Predictions of a model fitted to DFT for real and hypothetical materials (not simulated directly):

We ran ML-r²SCAN on Na8Np6Tl17Os3S18O24 [P4mm] and found that its bare plasma frequency ωpl is 0.7 eV.
We ran ML-r2SCAN+rVV10 on amorphous Bi0.41Si0.31B0.15Zr0.13O0.705N0.677 (remark: a learned potential made the glass) and found that its ΔEf is -1.6 eV atom⁻¹.
When 1L-HfSe2 on a Tl(10-10) electrode is calculated with ML-r2SCAN+rVV10 with HSE06 band edges (remark: this method failed a lab check), the barrier height ΦBn is 0.2 eV.
When monoclinic Y2ZnRhO6 [P2_1/c] is calculated with ML-r²SCAN, the estimated Eg is 0.2 eV.
We ran ML-r²SCAN on La3YRh [C2/m] and found that its E_form is -0.3 eV atom⁻¹.
We ran ML-r2SCAN+rVV10 on amorphous 69.2SnO2–22.7SiO2–8.1Ga2O3 (mol%) (remark: a learned potential made the glass) and found that its ΔEf is -2.0 eV atom⁻¹.
We ran ML-r2SCAN+rVV10 with HSE06 band edges on a film of Ta(110) on BeO(11−20) (wurtzite type) and found that its barrier height ΦBn is 4.8 eV.
When amorphous 46.2HfO2–18.3Nb2O5–35.5SiO2 (mol%) is calculated with ML-r2SCAN with HSE06's shift (remark: a learned potential made the glass; this method failed a lab check), the estimated optical band gap (Tauc) is 4.5 eV.
When monoclinic KTl2BSe3 [P2_1/m] is calculated with ML-r²SCAN, the αV/3 at 300 K is 28 10⁻⁶/K.
We ran ML-r²SCAN on the (10-10) surface of Re7MnCo16 [P-6m2] and found that its adsorption energy E_ads of Cl at the r2SCAN level is -1.9 eV.
When the LaSc0.5Ga0.5O3–LaSc0.75Al0.25O3 heterointerface, pseudomorphic on SrTiO3(001) is calculated with an ML model of a dielectric-dependent hybrid + spin-orbit coupling (remark: this method failed a lab check), the valence band lineup (LaGa0.5Sc0.5O3 measured from LaAl0.25Sc0.75O3) is -0.1 eV.
We ran ML-r²SCAN on cubic CoInAs [F-43m] and found that its G-modulus is 31 GPa.